Approximate values from a learned model

[ML-r2SCAN] CrRh (Cmcm): bulk modulus = 175 GPa
[ML-r2SCAN+rVV10] Fd-3m Si(100) covered by Amm2 La4O4Se3(100) (remark: this method failed a lab check): work of separation = 1.50 J/m²
[ML-r2SCAN+rVV10 with HSE06 band edges] monolayer PbI2 on ZrSiTe (remark: this method failed a lab check): electron barrier = 0.71 eV
[ML-r2SCAN] Ta4Cu5Rh (P4/mmm): energy of formation = -0.01 eV per atom
[ML-r2SCAN+U] CaMnSiO4 (Pnma): bulk modulus = 112 GPa
[ML-r2SCAN] amorphous SiO2/HfO2 with a mixed-oxide dipole layer (75% Lu, 25% Tc) (remark: a learned potential made the glass; this method failed a lab check; the HfO2 is largely crystalline): threshold shift = -0.218 V
[ML-r2SCAN+rVV10 with HSE06 band edges] Fm-3m HfO2(110) deposited on P-3m1 HfSe2(0001): valence offset (film less substrate) = -0.47 eV
[ML-DD-RSH-CAM] KZnSb (P-6m2), Si on Sb's site (remark: further charges may be stable): transition level above valence band (0/-1) = 0.27 eV
[ML-r2SCAN+rVV10] Rb3NaZn3Sb3As (P6_3/mmc): bulk modulus = 29.7 GPa
[ML-r2SCAN] amorphous SiO2/HfO2 with a mixed-oxide dipole layer (75% U, 25% Ta) (remark: a learned potential made the glass; this method failed a lab check; the HfO2 is largely crystalline): threshold shift = -0.260 V
[ML-r2SCAN] KHoAg6S5 (R3): bulk modulus = 53 GPa
[ML-r2SCAN+rVV10 with HSE06 band edges] Cmcm NiB(110) contact on Fd-3m Ca2Ta2O7(110) (remark: this method failed a lab check): electron barrier = 1.48 eV
[ML-r2SCAN+rVV10 with HSE06 band edges] Fm-3m Na2S(111) deposited on Pnma PbBr2(001): valence offset (film less substrate) = 0.82 eV
[an ML model of the study of a defect (r2SCAN, against HSE06's band edges, with one trapped carrier's self-interaction removed)] silicon disulfide (I-42d), point defect C_Si (remark: further charges may be stable): defect's formation energy in mid-gap, under the growth that favours it = 1.74 eV
[an ML model of a dielectric-dependent hybrid+SOC] Sr0.5Ca0.5SnO3/CaHf0.5Sn0.5O3 grown on PbTiO3(001) (remark: this method failed a lab check): electron barrier from the first layer into the second = 2.13 eV
[ML-r2SCAN] RbCr5Ag4P5 (P2): bulk modulus = 61 GPa
[ML-HSE06] BiVS4 (I4_1/a), vanadium-on-Bi antisite defect (remark: further charges may be stable): transition level above valence band (+1/0) = 0.33 eV
[ML-r2SCAN] (111) BaZnSn surface (P4/nmm): surface energy = 0.53 J/m²
[an ML model of a dielectric-dependent hybrid+SOC] LaAl0.75Lu0.25O3/Ba0.5Sr0.5TiO3 grown on Sr0.5Pb0.5Sn0.5Ti0.5O3(001) (remark: this method failed a lab check): hole barrier from the first layer into the second = -0.04 eV
[ML-r2SCAN+rVV10] C10H4CuP5O2 (P-1): mean electron mass = 3.1 electron masses
[ML-r2SCAN] CsBa(O2)2 (I4_1/amd): energy of formation = -1.42 eV per atom
[ML-r2SCAN] TiNb2Mn (P2_1/m): bulk modulus = 148 GPa
[ML-r2SCAN] Mo4HgO2 (Cmcm), neutral point defect v_O, O-rich: defect formation energy = 3.53 eV
[ML-r2SCAN] BaAu3Si2 (Pnma): energy of formation = -0.46 eV per atom